## C38H18O12S2 (P-1)
ML-r2SCAN+SOC results
conduction spin splitting coefficient α: 0.0000 eV Å

## C4H10F2N6O4Zn (P21/c)
ML-r2SCAN+SOC results
conduction spin splitting coefficient α: 0.0000 eV Å

## Mg3Sn2Ge4P6O30 (Cc)
ML-r2SCAN+SOC results
conduction spin splitting coefficient α: 0.0334 eV Å

## Ge12H17N3O7 (P-1)
ML-r2SCAN+SOC results
conduction spin splitting coefficient α: 0.0000 eV Å

## C11H14OTe (P-1)
ML-r2SCAN+SOC results
conduction spin splitting coefficient α: 0.0000 eV Å

## C14H8N4Te6 (Pnma)
ML-r2SCAN+SOC results
conduction spin splitting coefficient α: 0.0000 eV Å

## C18H12Ta2O14 (P-1)
ML-r2SCAN+SOC results
conduction spin splitting coefficient α: 0.0000 eV Å

## PbSe2 (Pa-3)
ML-r2SCAN+SOC results
conduction spin splitting coefficient α: 0.0000 eV Å

## Tl7I4Br9Cl (I4/mmm)
ML-r2SCAN+SOC results
conduction spin splitting coefficient α: 0.0000 eV Å

## RbCuCl2F (I4/mcm)
ML-r2SCAN+SOC results
conduction spin splitting coefficient α: 0.0000 eV Å

## VTaK2O6 (Fm-3m)
ML-r2SCAN+SOC results
conduction spin splitting coefficient α: 0.0000 eV Å

## SnCa2Se3 (I41/a)
ML-r2SCAN+SOC results
conduction spin splitting coefficient α: 0.0000 eV Å

## VBiCaO5 (P21/c)
ML-r2SCAN+SOC results
conduction spin splitting coefficient α: 0.0000 eV Å

## RuAuF6 (Pccm)
ML-r2SCAN+SOC results
conduction spin splitting coefficient α: 0.0000 eV Å

## K3TeO4F (I4/mcm)
ML-r2SCAN+SOC results
conduction spin splitting coefficient α: 0.0000 eV Å

## NpAc2Rb3S6 (C2/m)
ML-r2SCAN+SOC results
conduction spin splitting coefficient α: 0.0000 eV Å

## VPO5 (C2/c)
ML-r2SCAN+SOC results
conduction spin splitting coefficient α: 0.0000 eV Å

## C2H7N4SCl (P-1)
ML-r2SCAN+SOC results
conduction spin splitting coefficient α: 0.0000 eV Å

## Ag3InNb2As4O16 (P-1)
ML-r2SCAN+SOC results
conduction spin splitting coefficient α: 0.0000 eV Å

## ThKCsCl6 (P-31c)
ML-r2SCAN+SOC results
conduction spin splitting coefficient α: 0.0000 eV Å

## SrLaO2F (P4/nmm)
ML-r2SCAN+SOC results
conduction spin splitting coefficient α: 0.0000 eV Å

## Ba2ZrO4 (I4/mmm)
ML-r2SCAN+SOC results
conduction spin splitting coefficient α: 0.0000 eV Å

## Pa2Ba4Rb6S9O3 (P3)
ML-r2SCAN+SOC results
conduction spin splitting coefficient α: 0.0883 eV Å

## ordered Al0.5Ga1.5S3 (Aem2)
ML-r2SCAN+SOC results
conduction spin splitting coefficient α: 0.0730 eV Å